These calculated values have been blurred a little, so none is exact

Q: What does approximate HSE06 give for a vacancy of F next to a vacancy of F in CaF2 (Fm-3m)?
A: The transition level above valence band (+2/+1) is 6.7 eV.

Task: estimate the approximate HSE06 result for a complex of a F substitutional on O and an In substitutional on Hf in monoclinic HfO₂ (P2₁/c, monoclinic) (remark: the host may rearrange around In_Hf(+1)).
Answer: binding energy (positive if they attract) (Fermi level at the host's own trapped hole's level) 0.32 eV